Surrogate-model predictions (not simulated directly)

CaSn(CO3)2 [P2_1/m] | ML-r2SCANh | static dielectric constant: 13.3
LiYbO2 [I41/amd] | ML-r2SCAN and PBEsol+U | electronic permittivity: 4.21
Ti3Ir4Bi2Sb2 [I-42m], evaluated at temperature T = 300 K | ML-DFT (r2SCAN) | isotopically pure lattice thermal conductivity: 9.9 W/(m K)
TaNbVSe2S4 [P2_1/m] | ML-hybrid DFT (HSE06) | predicted band gap: 0.00 eV
LiCdTiNbO6 [Pc] | ML-hybrid DFT (HSE06) | formation energy: -2.49 eV per atom
CdIn6Cl8 [R-3] | ML-r2SCAN+rVV10 | mean electron effective mass: 0.83 electron masses
Cu (100)/1L HfS2 | ML-r2SCAN+rVV10 | unrelaxed work of separation: 1.08 J/m²
Si2AgAu [Pm-3m], (221) surface | ML-RPBE | adsorption energy of H by RPBE: -0.23 eV
amorphous Si52Ta31Ti17 oxynitride with 22% N | ML-hybrid DFT (HSE06) (remark: a learned potential made the glass) | predicted gap with tail states: 3.32 eV
V4Bi4Pd6Se11 [R3m] | ML-r2SCAN+rVV10 | plasma frequency: 1.67 eV
Pb0.5Sr0.5SnO3/YLuO3 heterostructure, coherently strained to (001)-oriented Ba0.5Pb0.5Hf0.75Sn0.25O3 | an ML model of a dielectric-dependent hybrid+SOC (remark: this method failed a lab check) | hole barrier from the first layer into the second: -0.08 eV
film of HfSi2 on GaN (10-10) | ML-DFT (r2SCAN) | interface energy: 0.62 J/m²
Ti(0001) on Mg-ended KMgF3(001) (cubic perovskite structure) | ML-r2SCAN+rVV10 with HSE06 band edges | electron barrier: 3.09 eV
BaTh27Sb12C6N4 [Fmmm] | ML-DFT (r2SCAN) | plasma frequency: 2.32 eV
MnGa2Br4Cl4 [C2/m] | ML-r2SCAN+U+rVV10 | hole mass: 11.6 m_e
Ru2FeAl [Fm-3m], (311) surface | ML-DFT (r2SCAN) | work function: 4.34 eV
(321) Nb3Ag surface [Pm-3n] | ML-DFT (r2SCAN) | surface energy: 2.21 J/m²
BaAu2GeTe4 [C2/c] | ML-r2SCAN+rVV10 | bulk modulus: 27.9 GPa
amorphous Al0.83Sr0.14Si0.03O1.45 | ML-hybrid DFT (HSE06) (remark: a learned potential made the glass) | predicted gap with tail states: 5.11 eV
Ge0.71875Si0.28125/Ge0.28125Si0.71875 heterostructure, coherently strained to (001)-oriented InAs | ML-HSE06+SOC (remark: this method failed a lab check) | hole barrier from the first layer into the second: 0.21 eV
RbMgInCl4 [P21/m] | ML-r2SCAN+rVV10 | mean electron effective mass: 0.95 electron masses
Re3YbGa2O9 [P-3m1] | ML-DFT (r2SCAN) | plasma frequency: 0.99 eV
Ti3Ga2Fe3B4O18 [P2_12_12] | ML-hybrid DFT (HSE06) | electronic permittivity: 3.92
HgTe0.875S0.125/Hg0.625Mg0.375S0.75Te0.25 heterostructure, coherently strained to (001)-oriented InP | ML-HSE06+SOC (remark: this method failed a lab check) | electron barrier from the first layer into the second: 0.22 eV